Learned estimates of DFT results:

With ML-DFT (r2SCAN), we obtain for LaZn2Al2 [I4/mmm] an electrical resistivity at 300 K of 13.8 μΩ cm.
Calculations on Ba5Sr4Al10In6 [P-6m2] with ML-DFT (PBEsol) yield an electrical resistivity at 300 K of 104 μΩ cm.
Calculations on Na21Cd6Ru5Rh4 [P-3m1] with ML-PBEsol with spin–orbit coupling yield an electrical resistivity at 300 K of 30.6 μΩ cm.
With ML-DFT (PBEsol), we obtain for Y4Ti4CN7 [P-3m1] an electrical resistivity at 300 K of 29.9 μΩ cm.
With ML-DFT (r2SCAN), we obtain for ScZr3Rh4 [Pm-3m] an electrical resistivity at 300 K of 25.2 μΩ cm.
With ML-DFT (r2SCAN), we obtain for BaScRe2B15 [P2] an electrical resistivity at 300 K of 64 μΩ cm.
With ML-DFT (PBEsol), we obtain for Co2RuGaC [Cmc21] an electrical resistivity at 300 K of 57 μΩ cm.
Calculations on Ca3Hf4Bi2Ir3 [Cmcm] with ML-PBEsol with spin–orbit coupling yield an electrical resistivity at 300 K of 75 μΩ cm.
Calculations on Pd4Si5 [Pna21] with ML-DFT (PBEsol) yield an electrical resistivity at 300 K of 25.5 μΩ cm.
Calculations on Sc2Pt [Pnma] with ML-DFT (r2SCAN) yield an electrical resistivity at 300 K of 120 μΩ cm.
With ML-DFT (r2SCAN), we obtain for Zr6VZn5 [Cmmm] an electrical resistivity at 300 K of 108 μΩ cm.
With ML-DFT (r2SCAN), we obtain for Ti3Ru2 [P4/mbm] an electrical resistivity at 300 K of 29.4 μΩ cm.
With ML-DFT (PBEsol), we obtain for CeZnAl5 [R-3m] an electrical resistivity at 300 K of 22.5 μΩ cm.
Calculations on Ta3NbV6Ge2 [P3m1] with ML-DFT (r2SCAN) yield an electrical resistivity at 300 K of 111 μΩ cm.
With ML-DFT (r2SCAN), we obtain for Y3Pt2Sn3 [Cmcm] an electrical resistivity at 300 K of 41.5 μΩ cm.
Calculations on TmNi3Ga7 [Amm2] with ML-DFT (r2SCAN) yield an electrical resistivity at 300 K of 21.3 μΩ cm.
Calculations on Y2PdGe3 [P-1] with ML-DFT (r2SCAN) yield an electrical resistivity at 300 K of 57 μΩ cm.
With ML-DFT (r2SCAN), we obtain for YZn2 [I41/amd] an electrical resistivity at 300 K of 40.3 μΩ cm.
With ML-DFT (r2SCAN), we obtain for Mg3Al3Cd2 [Fmmm] an electrical resistivity at 300 K of 7.5 μΩ cm.
Calculations on Ca2Ag2Sn [C2/c] with ML-DFT (PBEsol) yield an electrical resistivity at 300 K of 39.0 μΩ cm.
Calculations on orthorhombic CuSe with ML-DFT (r2SCAN) yield an electrical resistivity at 300 K of 40.1 μΩ cm.
With ML-DFT (r2SCAN), we obtain for Ho3Ni9Sn3Si2 [P-62m] an electrical resistivity at 300 K of 42.1 μΩ cm.
Calculations on FeAu2 [I4/mcm] with ML-DFT (PBEsol) yield an electrical resistivity at 300 K of 11.3 μΩ cm.
Calculations on ZrGa2 [P6/mmm] with ML-DFT (r2SCAN) yield an electrical resistivity at 300 K of 25.3 μΩ cm.
Calculations on La3SnO [P4/mbm] with ML-DFT (r2SCAN) yield an electrical resistivity at 300 K of 66 μΩ cm.
Calculations on U4SiN3 [Cmmm] with ML-DFT (r2SCAN) yield an electrical resistivity at 300 K of 74 μΩ cm.
With ML-DFT (PBEsol), we obtain for ReNiIn [P63/mmc] an electrical resistivity at 300 K of 31.4 μΩ cm.
Calculations on Mn2Cu2Al [P4/mbm] with ML-DFT (r2SCAN) yield an electrical resistivity at 300 K of 25.4 μΩ cm.
Calculations on DyCuZnAl2 [I4mm] with ML-DFT (r2SCAN) yield an electrical resistivity at 300 K of 10.3 μΩ cm.
With ML-DFT (r2SCAN), we obtain for TiP [P-6m2] an electrical resistivity at 300 K of 22.8 μΩ cm.
Calculations on Sc2Ti3Ni5Pd10 [Imm2] with ML-DFT (r2SCAN) yield an electrical resistivity at 300 K of 25.0 μΩ cm.
With ML-PBEsol with spin–orbit coupling, we obtain for Li2Hf2CrB [P4/nmm] an electrical resistivity at 300 K of 47 μΩ cm.